README: all listed values are machine-learned estimates of what the stated method would give and should not be cited as calculations or measurements. Some random noise has been added.

Question: For an interface between TiNi2Ga and Si(001) containing one Na atom in an interstitial position (remark: an idealized interface), what is the interface segregation energy in ML-estimated r2SCAN? Answer: -0.6 eV.
Result for the CoSi2/Si(110) heterointerface hosting the Pt interstitial (remark: an idealized interface), ML-estimated r2SCAN level, energy of segregation (dopant at the optimal interface site minus dopant in the semiconductor): -0.97 eV.
Next is Cr at an interstitial site located at the Si(001)/amorphous Al0.6Si0.4O1.7 boundary (remark: an idealized interface; a learned potential made the glass), where ML-estimated r2SCAN puts the best-site segregation energy (interface minus semiconductor interior) at 0.1 eV.
The ML-estimated r2SCAN value of the bulk-to-interface transfer energy (dopant energy at the best interface site minus that in the semiconductor) for an interface between Ti5Ge3 and Ge(001) containing In substituting for Ge (remark: an idealized interface) is -0.7 eV.
The best-site segregation energy that ML-estimated r2SCAN assigns to one B atom in an interstitial position at the interface between Lu and SiGe(001) (remark: an idealized interface) is about -3.2 eV.
With exchange and correlation described by ML-estimated r2SCAN, the interface segregation energy for a single Mg atom replacing Ge at the interface of Ge(001) with an overlayer of Y (remark: an idealized interface) is -1.4 eV.
The ML-estimated r2SCAN data give the interfacial segregation energy for the Na interstitial at the junction of HfSi2 and SiGe(001) (remark: an idealized interface) as about -1.9 eV.
ML-estimated r2SCAN | a single C atom replacing Si at the interface of Y5Ge3 on Si(001) (remark: an idealized interface) | segregation energy per atom (most stable interface position minus a position inside the semiconductor) | about -0.5 eV
Within the ML-estimated r2SCAN approximation, the interfacial dopant segregation energy for the Cr interstitial located at the Si(111)/Yb boundary (remark: an idealized interface) takes the value -0.59 eV.
ML-estimated r2SCAN interfacial dopant segregation energy for interstitial H in the interfacial region of Ti5Ge3 (Mn5Si3 type)/Ge(001) (remark: an idealized interface): about -1.69 eV.
In the ML-estimated r2SCAN description of substitutional P at the interface between PdGa and Si(111) (remark: an idealized interface), the bulk-to-interface transfer energy (dopant energy at the best interface site minus that in the semiconductor) is -1.2 eV.
Checked the ML-estimated r2SCAN minimum segregation energy (interface minus semiconductor interior, at the most favourable site) for the F interstitial at the Sr/Si(111) interface (remark: an idealized interface) and got -4.61 eV.
According to ML-estimated r2SCAN, the segregation energy (negative when the best interface site is more stable than a site inside the semiconductor) for the H interstitial at the Si(001) face beneath a layer of NiGe (remark: an idealized interface) equals -0.6 eV.
Within ML-estimated r2SCAN, the dopant segregation energy (positive if the dopant prefers the semiconductor interior to every interface site) for substitutional In at the interface of Si(111) with an overlayer of HfRh (relaxed from COD 1522742) (remark: an idealized interface) comes to -1.1 eV.
Question: For one Ag atom in an interstitial position where ZrGa meets Si(110) (remark: an idealized interface), what is the dopant segregation energy in ML-estimated r2SCAN? Answer: -1.8 eV.
For In substituting for Si at the junction of Zr3Ga2 and Si(001) (remark: an idealized interface), the interface segregation energy expected from ML-estimated r2SCAN is -1.08 eV.
[ML-estimated r2SCAN] The interfacial dopant segregation energy for Al at a site normally held by Si at the interface that Si(110) forms with NbPt2 (relaxed from COD 1523673) (remark: an idealized interface) is -1.99 eV.
